ML estimates for possibly hypothetical materials (not simulated directly).

Formula  Space group  Case  Functional  Result
IrMg2Ni  Pmmm, no. 47  -  ML-r2SCAN  R(650 nm) 63.9 %
Ag2CaNb2O7  Cc, no. 9  -  ML-HSE06  predicted minimum direct band gap with spin-orbit coupling 3.09 eV
Al5Au6Ni  Immm, no. 71  -  ML-r2SCAN  D(EF) 0.298 per eV per atom
Ag4Fe2Hf3In3Sr6  Pmmn, no. 59  -  ML-r2SCAN  (ρλ)_max (worst transport axis) 138 ×10⁻¹⁶ Ω m²
B6C6HfMn  P63/mmc, no. 194  -  ML-r2SCAN  phonon contribution to the Helmholtz free energy (T = 1000 K) -46 meV per atom
Ag2CaSe4Si  I222, no. 23  -  ML-r²SCAN+rVV10  widest phononic band gap 113 1/cm
Ga2O5Ru  R-3m, no. 166  -  ML-r2SCAN  saturation magnetization 0.000 T
Ga9LuTa3Zn3Zr2  P3m1, no. 156  -  ML-r2SCAN  interband contribution to ε2 at 0.5 eV 47
YIr2  Fd-3m  neutral Ir vacancy, Ir-rich  ML-r2SCAN  change in net magnetic moment 0.00 μB
AsO3Ti4  Cmmm, no. 65  -  ML-r2SCAN  vt 3.78 km/s
As2Br6Cl3K3  P-3m1, no. 164  -  ML-r²SCAN+rVV10  hole effective mass along c 0.48 m_e
Au4Ni3Zn2  R-3m, no. 166  -  ML-r2SCAN  bulk-to-shear modulus ratio 4.37
B2Li3O6  P6/mmm, no. 191  -  ML-r2SCAN  electronic DOS g(EF) 0.233 per eV per atom
BaBrH  R3, no. 146  -  ML-r²SCAN+rVV10 and r²SCAN  m* (hole polaron) 4.7 m_e
C5H16N2O11S2Cs  P-1, no. 2  -  ML-r²SCAN with spin–orbit coupling  valence-band spin-splitting energy 0.00 meV
Al11CuNb6Sc9  P3m1, no. 156  -  ML-r2SCAN  ρ·λ 33.9 ×10⁻¹⁶ Ω m²